These calculated values have been blurred a little, so none is exact

monoclinic HfO2 (P21/c), La_Hf substitutional defect immediately neighbouring a single C atom replacing O | approximate HSE06 | depth of the 0/-1 level below the CBM: 3.01 eV
α-Al2O3, Y on Al's site next to Y on Al's site | approximate HSE06 | +1/0 charge-state transition energy above the VBM: 0.75 eV
rutile GeO2, F_O-Si_Ge pair | approximate HSE06 | binding energy with the Fermi level at the conduction band's bottom: 0.42 eV
rhombohedral LaAlO3, substitutional Mg on the Al sublattice paired with Si on the Al site | approximate HSE06 | binding energy with the Fermi level at mid-gap: 0.42 eV
4H-SiC, interstitially diffusing Zn, q = +2 | approximate HSE06 | energy barrier for diffusion (excluding formation) (within the (0 0 1) plane): 1.64 eV
bixbyite Sc2O3, mobile interstitial B, q = +3 | approximate r2SCAN | migration energy (in all three dimensions): 2.24 eV
crystalline InGaZnO4, with Ga and Zn ordered in rows, Sn on In's site next to interstitial F | approximate HSE06 (remark: Sn_In–F_i(0) is lower with its parts further apart; Sn_In–F_i can rearrange into a lower defect; F_i can rearrange into a lower defect) | binding energy of the pair in charge state 0: 0.22 eV
diamond cubic Si (Fd-3m), Au on Si's site next to interstitial Fe | approximate HSE06 | energy gain upon Au_Si(0) + Fe_i(+1) → Au_Si–Fe_i(+1): 0.55 eV
zinc-blende GaP, 0 state of Mn on interstitial sites, unpaired electrons: 3 | approximate r2SCAN | migration barrier (in all three dimensions): 0.32 eV
zinc-blende GaAs (F-43m), Se on As's site next to Si on Ga's site | approximate HSE06 | binding energy (Fermi level at mid-gap): -0.69 eV
Y3Al5O12 (Ia-3d), Pd on interstitial sites in charge state 0, garnet | approximate r2SCAN | migration barrier (in all three dimensions): 0.06 eV
wurtzite AlN (P63mc), Hf on the Al sublattice adjacent to Mg on the Al sublattice | approximate HSE06 | 0/-1 thermodynamic level below the CBM: 0.59 eV